Estimates for ideal, clean interfaces

{"compound": "hexagonal LaGa₂(101̄2) deposited on tetragonal K₂HgO₂(001)", "method": "surrogate r²SCAN+rVV10", "remark": "this method failed a lab check: work of separation", "W_sep [J/m2]": 1.5}
{"compound": "tetragonal TiAl(110) deposited on cubic Ba₂MgWO₆(100)", "method": "surrogate r²SCAN+rVV10", "remark": "this method failed a lab check: work of separation", "W_sep [J/m2]": 2.63}
{"compound": "P63/mmc Mg(10-11) on P42/mnm MoO2(100)", "method": "surrogate r²SCAN+rVV10", "W_sep [J/m2]": 2.16}
{"compound": "cubic Co₂MnSi(110) deposited on rhombohedral Ca₂AsI(101̄1)", "method": "surrogate r²SCAN+rVV10", "remark": "this method failed a lab check: work of separation", "W_sep [J/m2]": 0.92}
{"compound": "Pm-3m ScRh3(100) on F-43m HoAuSn(110)", "method": "surrogate r²SCAN+rVV10", "remark": "this method failed a lab check: work of separation", "W_sep [J/m2]": 3.73}
{"compound": "hexagonal Sr(0001) deposited on cubic ZnS(111)A", "method": "surrogate r²SCAN+rVV10", "remark": "this method failed a lab check: work of separation", "W_sep [J/m2]": 1.33}
{"compound": "Pm-3m Fe4N(111) on Pm-3m TbHg(111)", "method": "surrogate r²SCAN+rVV10", "W_sep [J/m2]": 3.5}
{"compound": "monoclinic Hf₂Te(001) deposited on rhombohedral Ba₃W₂O₉(112̄0)", "method": "surrogate r²SCAN+rVV10", "remark": "this method failed a lab check: work of separation", "W_sep [J/m2]": 0.82}
{"compound": "Pnma Ir2Si(010) on Pnnm In4Te3(010)", "method": "surrogate r²SCAN+rVV10", "remark": "this method failed a lab check: work of separation", "W_sep [J/m2]": 1.1}
{"compound": "cubic Tl₂PtCl₆(100) deposited on tetragonal Y₂Ge₂O₇(001)", "method": "surrogate r²SCAN+rVV10", "W_sep [J/m2]": 0.45}
{"compound": "hexagonal ZrB₂(0001) deposited on cubic Ir(110)", "method": "surrogate r²SCAN+rVV10", "W_sep [J/m2]": 6.51}
{"compound": "tetragonal TiSb₂(110) deposited on hexagonal TaSi₂(0001)", "method": "surrogate r²SCAN+rVV10", "W_sep [J/m2]": 2.4}
{"compound": "hexagonal LaCu₂(101̄1) deposited on hexagonal Pm(0001)", "method": "surrogate r²SCAN+rVV10", "W_sep [J/m2]": 2.24}
{"compound": "Cmcm ZrSi(111) on R-3m MgAl2Se4(0001)", "method": "surrogate r²SCAN+rVV10", "remark": "this method failed a lab check: work of separation", "W_sep [J/m2]": 0.42}
{"compound": "cubic HfRu(100) deposited on tetragonal Ni₂B(211)", "method": "surrogate r²SCAN+rVV10", "W_sep [J/m2]": 5.08}
{"compound": "tetragonal CoPt(101) deposited on rhombohedral Ni₃C(101̄4)", "method": "surrogate r²SCAN+rVV10", "W_sep [J/m2]": 3.88}